# Predictions of a model fitted to DFT for possibly hypothetical materials (not simulated directly)

Ni2Cu2Zn3Al (R-3m, No. 166), (01-18) slab; an ML model of the study of adsorption in HSE06 (starting from r2SCAN's structures); HSE06 adsorption energy of C: 3.1 eV
LaNi (Cmcm), (010) surface; ML-RPBE; energy of hydrogen adsorption with the revised Perdew–Burke–Ernzerhof (RPBE) functional: -0.5 eV
Mo3Ni4 (R-3, No. 148), (11-20) slab; ML-RPBE; energy of oxygen adsorption with the revised Perdew–Burke–Ernzerhof (RPBE) functional: -1.1 eV
Gd3Pt2Mg2 (Pbcm, No. 57), (100) slab; ML-RPBE; energy of hydrogen adsorption with the revised Perdew–Burke–Ernzerhof (RPBE) functional: -0.6 eV
NbIr3Al2 (P4/mmm, No. 123), (103) slab; ML-RPBE; energy of carbon adsorption with the revised Perdew–Burke–Ernzerhof (RPBE) functional: 1.6 eV
Hf2TiC3 (P-3m1, No. 164), (10-11) slab; ML-RPBE; energy of carbon adsorption with the revised Perdew–Burke–Ernzerhof (RPBE) functional: 2.0 eV
CaYPt2 (Cmcm, No. 63), (021) slab; ML-RPBE; energy of oxygen adsorption with the revised Perdew–Burke–Ernzerhof (RPBE) functional: -1.0 eV
LaCu5Pt (Pnma), (011) surface; ML-RPBE; energy of hydrogen adsorption with the revised Perdew–Burke–Ernzerhof (RPBE) functional: -0.4 eV
In2AgBi (Fm-3m), (100) surface; ML-DFT (r2SCAN); E_ad of H using r²SCAN: 0.4 eV
NdMnIrCu2 (I-4m2, No. 119), (116) slab; ML-DFT (r2SCAN); ΔE_NH3* (r2SCAN): -1.0 eV
VMo6Se8 (P1), (100) surface; ML-RPBE; energy of carbon adsorption with the revised Perdew–Burke–Ernzerhof (RPBE) functional: 3.3 eV
Ca3Zr2O7 (I4/mmm, No. 139), (100) slab; an ML model of the study of adsorption in HSE06+D4 (starting from r2SCAN's structures); energy of adsorption of fluorine from D4-corrected HSE06: 0.3 eV
Hf3Os (P63/mmc, No. 194), (10-12) slab; ML-DFT (r2SCAN); ΔE_NH3* (r2SCAN): -1.2 eV
Co10Be11Al5 (P4/mmm, No. 123), (001) slab; ML-DFT (r2SCAN); ΔE_H2O* (r2SCAN): -0.7 eV
HfSc2N (C2/m, No. 12), (13-1) slab; an ML model of the study of adsorption in HSE06 (starting from r2SCAN's structures); HSE06 adsorption energy of S: -3.9 eV
ordered In0.5Ga0.5Hg (Fm-3m, No. 225), (100) slab; ML-RPBE; energy of fluorine adsorption with the revised Perdew–Burke–Ernzerhof (RPBE) functional: -0.2 eV